Ca₂Pd₆SnB (#166) / ML-r2SCAN / hydrostatic bulk modulus 107 GPa
Sr₂BiSbS₅ (#36) / ML-r2SCAN+rVV10 / hydrostatic bulk modulus 45 GPa
La₂MgCu₃Ba₄ (#115) / ML-r2SCAN / hydrostatic bulk modulus 19 GPa
RbCa₄Ga₂B₈O₁₈Br₃ (#102) / ML-r2SCAN / hydrostatic bulk modulus 56 GPa
NiZrN₂ (#33) / ML-r2SCAN / hydrostatic bulk modulus 172 GPa
BaFeGe (#198) / ML-r2SCAN / hydrostatic bulk modulus 47 GPa
CsAg3Se2 (C2/m) / ML-r2SCAN / hydrostatic bulk modulus 31 GPa
Rh4Si3As (Pm) / ML-r2SCAN / hydrostatic bulk modulus 197 GPa
B19H24F4O2 (P1) / ML-r2SCAN+rVV10 / hydrostatic bulk modulus 12 GPa
BaRbTeF (#129) / ML-r2SCAN / hydrostatic bulk modulus 29 GPa
SrIn₄S₇ (#95) / ML-r2SCAN / hydrostatic bulk modulus 33 GPa
Ba₁₅CaGa₄O₂₂ (#166) / ML-r2SCAN / hydrostatic bulk modulus 79 GPa
MnMoF5 (C2/c) / ML-r2SCAN+U / hydrostatic bulk modulus 71 GPa
Ni₂InGe (#59) / ML-r2SCAN / hydrostatic bulk modulus 127 GPa
CuCa₃Cr₈S₁₆ (#160) / ML-r2SCAN / hydrostatic bulk modulus 79 GPa
Sc4In3Ag4Pt10 (Pmma) / ML-r2SCAN / hydrostatic bulk modulus 156 GPa
MnPd₃Pt (#63) / ML-r2SCAN / hydrostatic bulk modulus 181 GPa
Ca2WO5 (C2) / ML-r2SCAN / hydrostatic bulk modulus 82 GPa
Sc₄Al₄Cr₃Ni₄Pd₃ (#63) / ML-r2SCAN / hydrostatic bulk modulus 123 GPa
Na₃GeSe₂S₂ (#5) / ML-r2SCAN / hydrostatic bulk modulus 24 GPa
CePt₂Ti₂ (#129) / ML-r2SCAN / hydrostatic bulk modulus 133 GPa
NiGa₆Cu (#166) / ML-r2SCAN / hydrostatic bulk modulus 88 GPa
Y₃AuIn₃Ge₂ (#189) / ML-r2SCAN / hydrostatic bulk modulus 79 GPa
NiPd₂F₉ (#150) / ML-r2SCAN+U / hydrostatic bulk modulus 41 GPa
lanthanum metaphosphate (#9) / ML-r2SCAN+U / hydrostatic bulk modulus 38 GPa
TbCo₁₂B₆ (#166) / ML-r2SCAN / hydrostatic bulk modulus 220 GPa
Hf₆Cu₂C (#189) / ML-r2SCAN / hydrostatic bulk modulus 137 GPa
Ba₄NiNb₁₀O₃₀ (#5) / ML-r2SCAN+U / hydrostatic bulk modulus 141 GPa
Mn₃CrRu₂(PO₄)₆ (#1) / ML-r2SCAN+U / hydrostatic bulk modulus 142 GPa
Ba₂₀ZrPt₁₆W₃ (#187) / ML-r2SCAN / hydrostatic bulk modulus 39 GPa
SrNbO₃ (#167) / ML-r2SCAN / hydrostatic bulk modulus 183 GPa
Sc₇CuNi₉Sn₃ (#123) / ML-r2SCAN / hydrostatic bulk modulus 122 GPa